{"formula": "α-Al (100) on tetragonal LiOH (001)", "xc": "ML-r²SCAN+rVV10", "remark": "this method failed a lab check", "interfacial work of separation [J m-2]": 0.23}
{"formula": "triclinic Al6NiO12Ti", "sg": "P-1", "case": "lanthanum-on-nickel substitution (La_Ni)", "xc": "ML-HSE06", "remark": "further charges may be stable", "(1+/0) thermodynamic transition level above the valence band edge [eV]": 3.55}
{"formula": "single-layer ZrS2 contacted by In (001)", "xc": "ML-r²SCAN+rVV10 with HSE06 band edges", "remark": "this method failed a lab check", "φBn [eV]": 0.31}
{"formula": "monoclinic Ga2MgPdZn", "sg": "P21/m", "xc": "ML-r2SCAN", "bulk modulus B [GPa]": 85}
{"formula": "Sr0.44Zn0.35In0.21O1.105 glass", "xc": "ML-r2SCAN", "remark": "a learned potential made the glass", "static dielectric constant": 13.5}
{"formula": "NaCl-type GdSb", "case": "(111) slab", "xc": "ML-r2SCAN", "E_vac − EF [eV]": 2.36}
{"formula": "Al4GeSb2Te", "sg": "I-42m", "case": "Zn on Al's site", "xc": "an ML model of the study of a defect (r²SCAN, against HSE06's band edges)", "remark": "further charges may be stable", "defect formation energy E_f (EF at midgap, most favorable chemical potentials) [eV]": 0.29}
{"formula": "rhombohedral CdLu2O4", "sg": "R-3", "xc": "ML-r²SCAN0", "remark": "without LO-TO splitting", "highest Γ-point phonon frequency [cm-1]": 634}